Estimated by a model fitted to DFT

Compound & Space group & System & Functional & Result \\
\hline
IGZO (InGaZnO4) & P2/m & complex formed by a Mg-on-Zn substitution and a Be-on-Zn substitution, modeled as an ordered alloy & ML-estimated HSE06 hybrid DFT & pair binding energy for Be_Zn[0] + Mg_Zn[0] ⇌ (Be_Zn-Mg_Zn)[0] (energy cost of separating the pair) 0.03 eV \\
α-quartz GeO2 & P3121 & Te on O's site next to interstitial Li & estimated HSE06 hybrid DFT & pair binding energy for Te_O[2+] + Li_i[+] ⇌ (Te_O-Li_i)[3+] (energy cost of separating the pair) -0.66 eV \\
magnesia (MgO) & Fm-3m & complex formed by a Fe interstitial and a Li-on-Mg substitution & ML-estimated HSE06 hybrid DFT & pair binding energy for neutral pair from neutral constituents (energy cost of separating the pair) 5.35 eV \\
wurtzite beryllia & - & complex formed by a K interstitial and a P-on-Be substitution & estimated HSE06 hybrid DFT & pair binding energy for P_Be[3−] + K_i[−] ⇌ (P_Be-K_i)[4−] (energy cost of separating the pair) 2 eV \\
m-zirconium dioxide & - & complex formed by a Sc-on-Zr substitution and a Cu-on-Zr substitution & ML-HSE06 hybrid DFT & pair binding energy for Cu_Zr[+] + Sc_Zr[0] ⇌ (Cu_Zr-Sc_Zr)[+] (energy cost of separating the pair) 0.84 eV \\
zinc-blende gallium(III) phosphide & F-43m & complex formed by a vacant P site and a Hf-on-Ga substitution & ML-HSE06 hybrid DFT & pair binding energy for EF = Ev + Eg/2 (energy cost of separating the pair) 0.93 eV \\
bixbyite indium(III) oxide & Ia-3 & complex formed by a Re-on-In substitution and a C-on-In substitution & estimated HSE06 hybrid DFT & pair binding energy for neutral pair from neutral constituents (energy cost of separating the pair) 0.85 eV \\
anatase titania & - & complex formed by a K interstitial and a Zr-on-Ti substitution & ML-estimated HSE06 hybrid DFT & pair binding energy for neutral pair from neutral constituents (energy cost of separating the pair) -0.05 eV \\
alpha-aluminum oxide & - & complex formed by a Ga-on-O substitution and a Fe-on-Al substitution & ML-predicted HSE06 hybrid DFT & pair binding energy for neutral pair from neutral constituents (energy cost of separating the pair) 1.83 eV \\
rhombohedral LAO & R-3c & complex formed by a C interstitial and a Sc-on-Al substitution & ML-predicted HSE06 hybrid DFT & pair binding energy for Sc_Al[0] + C_i[−] ⇌ (Sc_Al-C_i)[−] (energy cost of separating the pair) 0.39 eV \\
2H-MoS2 & P63/mmc & In on Mo's site next to In on Mo's site & ML-HSE06 hybrid DFT & pair binding energy for neutral pair from neutral constituents (energy cost of separating the pair) -0.04 eV \\
wurtzite aluminum nitride & - & complex formed by a Zn-on-Al substitution and an As-on-N substitution & ML-HSE06 hybrid DFT & pair binding energy for As_N[3+] + Zn_Al[0] ⇌ (As_N-Zn_Al)[3+] (energy cost of separating the pair) 2.44 eV \\
hexagonal La2O3 & P-3m1 & C on O's site next to Ca on La's site & ML-estimated HSE06 hybrid DFT & pair binding energy for C_O[0] + Ca_La[−] ⇌ (C_O-Ca_La)[−] (energy cost of separating the pair) 0.24 eV \\
β-silicon nitride & P63/m & complex formed by antisite N on the Si sublattice and a Be-on-Si substitution & estimated HSE06 hybrid DFT & pair binding energy for Be_Si[−] + N_Si[0] ⇌ (Be_Si-N_Si)[−] (energy cost of separating the pair) 1.78 eV \\
zinc-blende cadmium telluride & - & complex formed by a Cl-on-Te substitution and a Be-on-Cd substitution & ML-HSE06 hybrid DFT & pair binding energy for neutral pair from neutral constituents (energy cost of separating the pair) -0.03 eV \\
ZB gallium(III) arsenide & - & complex formed by a Fe interstitial and a Co interstitial & estimated HSE06 hybrid DFT & pair binding energy for Co_i[+] + Fe_i[+] ⇌ (Co_i-Fe_i)[2+] (energy cost of separating the pair) -0.16 eV \\